ML estimates for real and hypothetical materials (not first-principles results)

With ML-r2SCAN, we obtain for Co1 In1 Sc1 (space group Pnma, orthorhombic) a plasma frequency of 2.01 eV.

Calculations on Ir1 Pt3 Sn2 Y3 (space group P$\bar{6}$2m, hexagonal) with ML-r2SCAN yield a plasma frequency of 3.67 eV.

With ML-r2SCAN, we obtain for Rh3 Zn8 (space group C2/m, monoclinic) a plasma frequency of 4.77 eV.

With ML-r2SCAN, we obtain for SrYAg (space group I4mm) a plasma frequency of 3.21 eV.

With ML-r2SCAN+rVV10, we obtain for BiAs2 (space group C2/m) a plasma frequency of 1.91 eV.

Calculations on Ca5Sc35GaAg7Pd32 (space group P4/mmm) with ML-r2SCAN yield a plasma frequency of 4.00 eV.

With ML-r2SCAN, we obtain for Ge3 La3 Ni1 (space group C2/m, monoclinic) a plasma frequency of 1.74 eV.

Calculations on Co5 Cr1 Ir6 (space group Immm, orthorhombic) with ML-r2SCAN yield a plasma frequency of 4.29 eV.

With ML-r2SCAN, we obtain for Al4 B2 Ba10 In2 Mo3 (space group P$\bar{1}$, triclinic) a plasma frequency of 1.42 eV.

With ML-r2SCAN, from the Fermi surface, we obtain for Ti2AsSe (space group R3m) a mean plasma frequency of 3.39 eV.

Calculations on Ag3 Sb4 Sc1 Sr2 (space group P$\bar{4}$m2, tetragonal) with ML-r2SCAN+rVV10 yield a plasma frequency of 4.11 eV.

Calculations on Bi1 Pd2 Sc2 (space group P4/mbm, tetragonal) with ML-r2SCAN+rVV10 yield a plasma frequency of 4.35 eV.

Calculations on As2 Cu2 Y1 (space group P$\bar{3}$m1, trigonal) with ML-r2SCAN yield a plasma frequency of 4.29 eV.

With ML-r2SCAN, we obtain for Cu4Au2Ga (space group Cmmm) a plasma frequency of 6.55 eV.

Calculations on SbTaS4 (space group P2/m) with ML-r2SCAN+rVV10 yield a plasma frequency of 2.14 eV.

Calculations on Ni2 Pd6 Zn1 (space group Fmmm, orthorhombic) with ML-r2SCAN yield a plasma frequency of 5.46 eV.